Neither calculated nor measured, every value below is a machine-learned model's estimate of what the named method would find. Some random noise has been added.

Our estimated HSE06 estimate of the defect-pair binding energy (all species neutral, positive for attraction) for SiGe with a single Ta interstitial sitting right next to B at a site normally held by Si is 2.05 eV.
The stepwise interstitial binding energy that estimated HSE06 assigns to an extra Al atom between lattice sites added to a single Sn4V defect in silicon (remark: all defects neutral) is about 2.6 eV.
Within estimated HSE06, the pair binding energy (energy of the isolated neutral defects minus that of the neutral pair) for the 1NN complex of substitutional Mo on the Si site with the S_Si substitutional defect in Si comes to about 2.1 eV.
We report the estimated HSE06 association energy (energy released on pairing, with all species neutral) for Zn on a host lattice site with W at an interstitial site as its nearest neighbour in Ge as about 1.9 eV.
